Neural-network predictions (not first-principles results).

With ML-r2SCAN+rVV10, we obtain for hexagonal Ca₃BiH (P6₃/mmc) (temp. 300 K) a median free path ℓ of the phonons that carry heat of 21 nm.
With ML-DFT-r2SCAN, we obtain for trigonal BiAlTeS₆ (P3̄1c) (temp. 300 K) a median free path ℓ of the phonons that carry heat of 25 nm.
With ML-DFT-r2SCAN, we obtain for tetragonal Sr₂TcO₄ (I4/mmm) (temp. 300 K) a median free path ℓ of the phonons that carry heat of 20 nm.
Calculations on orthorhombic SrV₄Bi₇RhO₂₃ (Pna2₁) (temp. 300 K) with ML-DFT-r2SCAN yield a median free path ℓ of the phonons that carry heat of 8 nm.
Calculations on monoclinic Na₆Ni₂Ge₂AsPO₁₄ (P2₁/m) (temp. 300 K) with ML-r2SCAN+U yield a median free path ℓ of the phonons that carry heat of 17 nm.
With ML-DFT-r2SCAN, we obtain for tetragonal ordered Al₀.₂₅Ga₀.₇₅VO₄ (P4̄) (temp. 300 K) a median free path ℓ of the phonons that carry heat of 21 nm.
With ML-r2SCAN+rVV10, we obtain for hexagonal TlPb₂LaSnSe₄S (P6₃mc) (temp. 300 K) a median free path ℓ of the phonons that carry heat of 6 nm.
With ML-DFT-r2SCAN, we obtain for cubic Be₄TeO₇ (F4̄3m) (temp. 300 K) a median free path ℓ of the phonons that carry heat of 181 nm.
With ML-DFT-r2SCAN, we obtain for Rb5Y3Pb2O11 (Pnma) (at 300 K) a median free path ℓ of the phonons that carry heat of 24 nm.
With ML-DFT-r2SCAN, we obtain for rhombohedral ZnZrO₃ (zinc zirconate) (R3̄) (temp. 300 K) a median free path ℓ of the phonons that carry heat of 20 nm.
Calculations on tetragonal AcVO₄ (I4₁/a) (temp. 300 K) with ML-DFT-r2SCAN yield a median free path ℓ of the phonons that carry heat of 30 nm.
Calculations on tetragonal Ca₂SnO₄ (calcium orthostannate) (P4₂/ncm) (temp. 300 K) with ML-DFT-r2SCAN yield a median free path ℓ of the phonons that carry heat of 20 nm.